These calculated values have been blurred a little, so none is exact.

The entry for a Ca substitutional on Zr neighboring a La substitutional on Zr in m-zirconia (remark: the host may rearrange around Ca_Zr–La_Zr(0)) records the approximate hybrid DFT (HSE06) metastable ε(1+/0) − E_v as about 0.03 eV.
With the approximate hybrid DFT (HSE06) functional, the metastable ε(3+/2+) − E_v for a N substitutional on O neighboring an Y substitutional on Ti in anatase (titanium dioxide) works out to 2.30 eV.
For Te-vacancy-assisted migration of Te-site As in zinc-blende cadmium telluride (#216, 1+ charge state), the highest transition-state energy among solute hops expected from approximate hybrid DFT (HSE06) is 1.78 eV.
Result for an Al substitutional on Zr neighboring a Mg substitutional on Zr in monoclinic zirconia (remark: the host may rearrange around Al_Zr–Mg_Zr(-1)), approximate PBE0 level, ε(1-/3-) − E_v: 2.5 eV.
Approximate hybrid DFT (HSE06) puts the binding energy of the complex ((C_O-Ta_Hf)⁵⁻ formed from C_O²⁻ + Ta_Hf³⁻, isolated defects minus complex) for a C substitutional on O neighboring a Ta substitutional on Hf in polar orthorhombic hafnium oxide (#29) (remark: some electrons of C_O–Ta_Hf(-5) may be the host's own; C_O–Ta_Hf(-5) may not be converged; some electrons of Ta_Hf(-3) may be the host's own) at -0.6 eV.
Approximate hybrid DFT (HSE06) puts the ε(0/1-) − E_v for an Al substitutional on Ga neighboring a Zn substitutional on Ga in wurtzite gallium nitride (#186) at about 0.34 eV.
The table lists the approximate r2SCAN+rVV10 with HSE06 band edges band offset VBM(AgGaTe2) − VBM(RuP2) for the chalcopyrite silver gallium telluride (101)/orthorhombic ruthenium diphosphide (010) interface as 0.52 eV.
Method: approximate r2SCAN+rVV10 with HSE06 band edges; property: n-type Schottky barrier; structure: an iron(110)/corundum-type gallium oxide (11−20) stack; value: about 0.7 eV.
For cubic titanium nitride (100) on fluorite calcium fluoride (110) (remark: this method failed a lab check: a barrier's change between two metals on one substrate), we find the approximate r2SCAN+rVV10 with HSE06 band edges n-type Schottky barrier to be 2.18 eV.
For As- or P-site Te at the In0.5Al0.5As-on-InP(001) interface (1.43×10¹⁴ cm⁻²), we find the approximate DFT (r2SCAN) partition energy in In0.5Al0.5As relative to InP to be about 0.12 eV.
What does approximate hybrid DFT (HSE06) give for the binding energy of the complex (neutral pair from neutral constituents, isolated defects minus complex) of a Cd substitutional on In neighboring a Cd substitutional on In in ZB indium phosphide (remark: the host may rearrange around Cd_In–Cd_In(0))? about 0.7 eV.
With exchange and correlation described by approximate DFT (r2SCAN), the migration barrier within the (0 0 1) plane for La migration by the interstitial mechanism in TiO2 (I41/amd, anatase, charge +3) is about 1.5 eV.
For reference, the approximate hybrid DFT (HSE06) binding energy of the complex ((F_O-Ge_Ga)⁰ formed from F_O¹⁺ + Ge_Ga¹⁺ + 2 e⁻, isolated defects minus complex) for F on O's site next to Ge on Ga's site in β-Ga2O3 (C2/m) is about 0.49 eV.
If approximate DFT (r2SCAN) is used for Nb migration by the vacancy mechanism in Ag (Fm-3m, fcc, on Ag's site, paired with a vacancy of Ag), the resulting solute–vacancy pair binding energy (negative = repulsive) is about 0.00 eV.
Within approximate r2SCAN with HSE06 band edges, the p-type Schottky barrier for Ni2Ga3/In2AsP(001) (remark: this method failed its lab check) comes to about 0.73 eV.
